# ML estimates for materials that may not exist

Within ML-DFT (r2SCAN), Sr2Te3O8 (C2/c, monoclinic) is found to have a largest gap in the phonon spectrum of 52 cm^-1.
CsCaAsS4 (P21, monoclinic) was studied in ML-DFT (r2SCAN), where its largest gap in the phonon spectrum equals 71 cm^-1.